## monoclinic Ca2PrSbO6 (P21/c, monoclinic)
ML-DFT (r2SCAN) results
remark: 4f levels left out
predicted band gap: 4.45 eV

## bilayer NiTa4N2H8O4
ML-r2SCAN+rVV10 results
remark: this method failed a lab check
work of separation: 0.531 J/m²

## trigonal Y12SiTeAs2P2S6 (P3, trigonal)
ML-DFT (r2SCAN) results
formation energy: -1.98 eV per atom

## cubic Pd3Sc2S2 (I213, cubic), (110) slab
ML-RPBE results
adsorption energy of H by RPBE: -0.30 eV